Surrogate-model predictions

formula	space group	case	functional	remark	result
Ni	Fm-3m	Te(Ni) diffusing via V(Ni), fcc	estimated r2SCAN	-	migration energy 1.36 eV
ZB GaAs	-	As on Ga's site next to Li on Ga's site	surrogate HSE06	-	association energy for As_Ga(+1) + Li_Ga(-2) → As_Ga–Li_Ga(-1) 0.68 eV
quartz-type GeO2	-	interstitial Ni immediately neighbouring H at an interstitial site	estimated HSE06	shallow levels aren't counted	+2/+1 charge-state transition energy above the VBM 1.72 eV
beta-Si3N4	P63/m	oxygen in place of one nitrogen atom beside an iron atom occupying a silicon site	ML-predicted HSE06	shallow levels aren't counted	0/-1 level below the conduction band minimum 3.01 eV
α-Al2O3	-	Be on Al's site next to Nb on Al's site	estimated HSE06	-	binding energy (positive if they attract) (Be_Al(-1) + Nb_Al(+1) → Be_Al–Nb_Al(0)) 0.75 eV
crystalline InGaZnO4, with Ga and Zn ordered in rows	-	Y on the Ga site beside Li substituting for Ga	ML-HSE06	shallow levels aren't counted	depth of the -1/-2 level below the CBM 1.74 eV
polar orthorhombic HfO2	Pca21	Be_Hf-C_O complex	estimated HSE06	-	fixed-charge binding energy (q = -4) -0.68 eV
α-quartz SiO2	-	Y_Si-Be_i pair	ML-HSE06	-	stabilization energy of the pair in Y_Si(-1) + Be_i(0) → Y_Si–Be_i(-1) 0.64 eV
HfZrO4	Pc	C on Hf's site next to La on Hf's site, an ordered alloy	estimated HSE06	-	pair binding energy (C_Hf(+2) + La_Hf(0) → C_Hf–La_Hf(+2)) 1.26 eV
rock-salt MgO	-	substitutional P on the Mg sublattice diffusing with a Mg vacancy [+1]	surrogate r2SCAN	-	long-range migration barrier 2.98 eV
monoclinic ZrO2	-	Mg on Zr's site next to Sb on Zr's site	ML-predicted HSE06	shallow levels aren't counted	ε(+1/-1) above the valence band maximum 1.23 eV
tetragonal SrTiO3	-	Ge_Sr substitutional defect immediately neighbouring Sc on the Ti sublattice	surrogate HSE06	-	binding energy (positive if they attract) (Ge_Sr(0) + Sc_Ti(-1) → Ge_Sr–Sc_Ti(-1)) 0.04 eV